Predictions of a model fitted to DFT (not calculations):

CuGeIrS4 (#74), S vacancy
functional: ML-HSE06
remark: further charges may be stable
transition level ε(+1/0) measured from the VBM: 0.63 eV

CuYRaSe3 (#63), Se on the Ra site
functional: ML-r2SCAN+rVV10 with HSE06 band edges
remark: further charges may be stable
transition level ε(+1/0) measured from the VBM: 0.14 eV

NaClF6 (#12), substitutional O impurity at the F site
functional: ML-DD-RSH-CAM
remark: further charges may be stable
transition level ε(+1/0) measured from the VBM: 3.14 eV

Nb3N5 (#8), N interstitial
functional: ML-r2SCAN with HSE06 band edges
remark: further charges may be stable
transition level ε(+1/0) measured from the VBM: 1.34 eV

sodium fluoride (NaF) (#216), F vacancy
functional: ML-HSE06
remark: further charges may be stable
transition level ε(+1/0) measured from the VBM: 6.24 eV

CuNaO (#139), H interstitial
functional: ML-r2SCAN with HSE06 band edges
remark: further charges may be stable
transition level ε(+1/0) measured from the VBM: 0.69 eV

MgRb2Te2 (#72), substitutional Sr impurity at the Rb site
functional: ML-DD-RSH-CAM
remark: further charges may be stable
transition level ε(+1/0) measured from the VBM: 3.80 eV

Ga2ZnSiAs4 (#121), substitutional Li impurity at the Zn site
functional: ML-HSE06
remark: further charges may be stable
transition level ε(+1/0) measured from the VBM: 0.01 eV

CdGeAsP (#24), substitutional In impurity at the Cd site
functional: ML-HSE06
remark: further charges may be stable
transition level ε(+1/0) measured from the VBM: 1.07 eV

SnMg6O8 (#225), O vacancy
functional: ML-r2SCAN with HSE06 band edges
remark: further charges may be stable
transition level ε(+1/0) measured from the VBM: 2.92 eV

ZrSr2GeS5 (#36), S on the Sr site
functional: ML-r2SCAN+rVV10 with HSE06 band edges
remark: further charges may be stable
transition level ε(+1/0) measured from the VBM: 0.17 eV

Y2SiO5 (C2/c), Mg on Y's site
functional: ML-HSE06
remark: further charges may be stable
transition level ε(+1/0) measured from the VBM: 0.59 eV

C6H5BF2O2 (#14), C vacancy
functional: ML-DD-RSH-CAM
remark: further charges may be stable
transition level ε(+1/0) measured from the VBM: 1.35 eV

K2GeSe3 (#2), substitutional Sb impurity at the Ge site
functional: ML-HSE06
remark: further charges may be stable
transition level ε(+1/0) measured from the VBM: 1.24 eV

strontium monoselenide (SrSe) (#225), Se interstitial
functional: ML-HSE06
remark: further charges may be stable
transition level ε(+1/0) measured from the VBM: 0.28 eV

chromic anhydride (CrO3) (#40), substitutional F impurity at the O site
functional: ML-r2SCAN+rVV10 with HSE06 band edges
remark: further charges may be stable
transition level ε(+1/0) measured from the VBM: 1.67 eV